{"compound": "Rh in Ni at 700 K", "method": "ML-r2SCAN", "ΔG_seg at grain boundaries [eV]": -0.25}
{"compound": "Sc3CP", "space_group": "Cmcm", "method": "ML-r2SCAN", "shear modulus [GPa]": 79}
{"compound": "AlGaN (18.75% Al)–In₀.₁₈₇₅Al₀.₆₂₅Ga₀.₁₈₇₅N heterointerface, pseudomorphic on GaN(0001)", "method": "ML-HSE06 + spin-orbit coupling", "remark": "this method failed a lab check", "conduction band offset of In₀.₁₈₇₅Al₀.₆₂₅Ga₀.₁₈₇₅N with respect to Al₀.₁₈₇₅Ga₀.₈₁₂₅N [eV]": -0.06}
{"compound": "In0.1875Ga0.8125As0.5P0.5/In0.125Al0.875P on GaAs0.8125P0.1875(001)", "method": "ML-HSE06 + spin-orbit coupling", "remark": "this method failed a lab check", "valence band offset of In₀.₁₈₇₅Ga₀.₈₁₂₅As₀.₅P₀.₅ with respect to In₀.₁₂₅Al₀.₈₇₅P [eV]": 0.71}
{"compound": "LaRh₃ contact to ZnS(001)", "method": "ML-r2SCAN", "interfacial energy [J m⁻²]": -0.77}
{"compound": "SnAl₇", "space_group": "Fm3̄m, cubic", "method": "ML-r2SCAN", "bulk modulus K [GPa]": 80}
{"compound": "Ga in Al at 550 K", "method": "ML-r2SCAN", "ΔG_seg at grain boundaries [eV]": -0.23}
{"compound": "Xe(110) [Fm3̄m] on Al₂TiO₅(011) [Cmcm]", "method": "ML-r²SCAN+rVV10", "remark": "this method failed a lab check", "separation work [J m⁻²]": 0.14}
{"compound": "In₂AuNb", "space_group": "P4/mmm, tetragonal", "system": "neutral vacant Au site, gold chemical potential at its upper limit", "method": "ML-r2SCAN", "formation energy E_f [eV]": 0.75}
{"compound": "melt-quenched amorphous Ti₃₄Co₃₀B₃₆ (at.%)", "method": "ML-r2SCAN", "remark": "a learned potential made the glass; the modulus is about 15% above a fully relaxed glass's", "tensile modulus [GPa]": 213}
{"compound": "ZnCaO₂", "space_group": "P2₁/m, monoclinic", "method": "ML-r2SCAN", "hole effective mass mh* [m_0]": 1.80}
{"compound": "crystalline Hf₃Ta gate on amorphous HfO₂, with 2 interfacial O atoms per nm²", "method": "ML-r2SCAN", "remark": "a learned potential made the glass; this method failed a lab check", "Φm,eff [eV]": 3.59}
{"compound": "glassy Al₁₉Te₉Se₇₂ (at.%)", "method": "ML-r2SCAN", "remark": "a learned potential made the glass", "static dielectric constant": 11.4}
{"compound": "W(110) in contact with Al-terminated AlB₂(101̄4)", "method": "ML-r²SCAN+rVV10", "remark": "this method failed a lab check", "ideal work of separation (W_sep) [J m⁻²]": 4.02}
{"compound": "Pd₈NbTi₂", "space_group": "C2/m, monoclinic", "system": "(101) surface plane", "method": "ML-r2SCAN", "vacuum work function [eV]": 4.50}
{"compound": "Ba₀.₅Sr₀.₅TiO₃–KTaO₃ heterointerface, pseudomorphic on SrTiO₃(001)", "method": "an ML model of a dielectric-dependent hybrid + spin-orbit coupling", "remark": "this method failed a lab check", "valence band offset of Ba₀.₅Sr₀.₅TiO₃ with respect to KTaO₃ [eV]": 0.54}